At the ML-r²SCAN level, the ZnTe (001)–NbAu2 interface shows a specific interface energy γ_i of 1.11 J/m^2.

At the ML-r²SCAN level, the Si (111)–Ti2Ga interface, with segregated Ir shows a specific interface energy γ_i of -0.26 J/m^2.

According to ML-r²SCAN, the AlGaAs2 (110)–HfRu interface has a specific interface energy γ_i of 1.07 J/m^2.

According to ML-r²SCAN, the 3C-SiC (001)–ScP interface has a specific interface energy γ_i of 2.31 J/m^2.

At the ML-r²SCAN level, the AlGaSb2 (001)–Na interface shows a specific interface energy γ_i of -1.07 J/m^2.

According to ML-r²SCAN, the Ge (110)–Zr3Au interface has a specific interface energy γ_i of -0.65 J/m^2.

According to ML-r²SCAN, the Ga2AsSb (110)–RhSn interface has a specific interface energy γ_i of 0.58 J/m^2.

At the ML-r²SCAN level, the β-Ga2O3 (010)–YIr interface shows a specific interface energy γ_i of -1.52 J/m^2.